Estimated by a model fitted to DFT

Mo3Te4 (01-12) covered by Ni (110)
functional: estimated r²SCAN+rVV10
ideal work of separation: 1.7 J/m2

Na (110)/FeB-structured HfSi (210)
functional: estimated r²SCAN+rVV10
remark: this method has passed no lab check, and failed one on pairs that react
ideal work of separation: 1.1 J/m2